# A fitted model's guesses (not calculations)

| crystal | space group | case | method | remark | result |
|---|---|---|---|---|---|
| monoclinic Ca₃Al₂P₄ | C2/c, no. 15 | Rh incorporated on the Al sublattice, in the growth that favours it most | ML-r2SCAN with HSE06 band edges | further charges may be stable | formation energy with Fermi level in mid gap 1.93 eV |
| hexagonal RbCdAs | P6₃/mmc, no. 194 | - | ML-r2SCAN | - | electronic permittivity by r2SCAN 9.9 |
| aluminum nitride (101̄0) (P6₃mc)/copper gallium diselenide (101) (I4̄2d) stack | - | - | ML-r2SCAN+rVV10 with HSE06 band edges | - | valence offset (film less substrate) -1.78 eV |
| Ag(Sn) alloy at 650 K | - | - | ML-r2SCAN | - | free energy of segregation to grain boundaries -0.14 eV |
| orthorhombic RuPt₂Zn₅ | Immm, no. 71 | - | ML-r2SCAN | - | energy of formation -0.36 eV per atom |
| orthorhombic LiGa₃Ge (010) surface | Cmcm, no. 63 | - | ML-RPBE | - | adsorption energy of CO by RPBE -0.18 eV |
| Ti₄P₃/AlGaN₂ (0001̄) | - | - | ML-r2SCAN with HSE06 band edges | this method failed a lab check | electron barrier 1.67 eV |
| amorphous Ga₈Se₇₂S₂₀ | - | - | an ML model of a learned potential | - | density 3.78 g/cm³ |
| trigonal PbSiC₂ | P3̄, no. 147 | - | ML-r2SCAN and PBEsol+U | - | static permittivity 16.6 |
| LaOF | Pnma | interstitial H | an ML model of the study of a defect (r2SCAN, against HSE06's band edges, with one trapped carrier's self-interaction removed) | further charges may be stable | defect's formation energy in mid-gap, under the growth that favours it 1.28 eV |
| CaZnP | Pnma | (101) surface | ML-r2SCAN | - | surface energy 0.69 J/m² |
| hexagonal Bi₂Ge₃O₉ | P6₃/m, no. 176 | Sb incorporated on the Ge sublattice | an ML model of the study of a defect (r2SCAN, against HSE06's band edges) | further charges may be stable | defect's formation energy in mid-gap, under the growth that favours it 1.00 eV |